Machine-learning estimates.

amorphous NiTaB (atomic ratio Ni:Ta:B = 52:17:31)
functional: ML-r2SCAN
remark: a learned potential made the glass; the modulus is about 15% above a fully relaxed glass's
Young's modulus: 188 GPa

amorphous Al53Y39Si8 oxide
functional: ML-r2SCAN+rVV10
remark: a learned potential made the glass
Young's modulus: 119 GPa

amorphous C46Si20N34 at 2.565 g/cm³
functional: ML-r2SCAN+rVV10
remark: a learned potential made the glass
Young's modulus: 223 GPa

amorphous TaC (atomic ratio Ta:C = 69:31, density 2.184 g/cm³)
functional: ML-r2SCAN+rVV10
remark: a learned potential made the glass
Young's modulus: 227 GPa

amorphous Hf85Al8Si7 oxynitride with 22% N
functional: ML-r2SCAN+rVV10
remark: a learned potential made the glass
Young's modulus: 156 GPa

amorphous Sc49Hf35La16 oxide
functional: ML-r2SCAN+rVV10
remark: a learned potential made the glass
Young's modulus: 128 GPa

amorphous Si27Ge6.3O66.7
functional: ML-r2SCAN+rVV10
remark: a learned potential made the glass
Young's modulus: 63 GPa

amorphous ZrSbSe (atomic ratio Zr:Sb:Se = 14:11:75)
functional: ML-r2SCAN+rVV10
remark: a learned potential made the glass
Young's modulus: 22 GPa

amorphous Al42.4O45.5N12.1
functional: ML-r2SCAN+rVV10
remark: a learned potential made the glass
Young's modulus: 180 GPa

amorphous Ge22Te4As62Se12
functional: ML-r2SCAN+rVV10
remark: a learned potential made the glass
Young's modulus: 33 GPa

amorphous Si65Al28Ca7 oxynitride with 45% N
functional: ML-r2SCAN+rVV10
remark: a learned potential made the glass
Young's modulus: 155 GPa

amorphous GaAsSbTe (atomic ratio Ga:As:Sb:Te = 12:33:24:31)
functional: ML-r2SCAN+rVV10
remark: a learned potential made the glass
Young's modulus: 29 GPa